Estimates, from a fitted model

Columns: ML-estimated volume per atom [Å³]; ML-estimated Debye temperature [K]; ML-estimated formation enthalpy [eV/atom]; ML-estimated bulk modulus [gigapascals]; ML-estimated thermal conductivity k [W/mK]
Zr2Co4As3 = 14.09 387 -0.70 160 3.29
GaTe3 = 31.7 178 -0.28 25 1.12
Ce10Fe5Cl4 = 25.4 189 -0.89 43 1.50
FeH5C3IN5 = 13.53 243 -0.02 17 2.34
Rb2ZnSnS4 = 27.9 199 -1.10 22 1.04
CuZn1.3Cd0.7AlTe4 = 28.4 212 -0.51 50 2.19
La5Re2O12 = 14.77 371 -3.15 140 2.57
CuVH4NO4 = 9.62 364 -1.13 39 1.65
Na2AgSn [F-43m] = 24.0 218 -0.20 32 19.8
K3InTe3 [P213] = 40.0 140 -1.00 14 0.70
TiAsH9C2N2O5 = 9.31 346 -0.91 21 1.29
Te18H2Br2I5NO2 [P-1] = 31.1 131 -0.12 19 0.63
MgPbF4 = 13.85 307 -3.06 64 1.51
cerium(IV) germanate = 12.67 438 -2.84 170 8.0
Li3EuCl6 [P21/c] = 21.2 253 -2.25 29 1.36
K4Na2CaH18Cl2O20 = 11.20 344 -1.22 24 0.89